According to ML-r²SCAN+rVV10 with HSE06 band edges, Rh(001)/Hf-ended SrHfO3(010) has an electron barrier of 2.9 eV.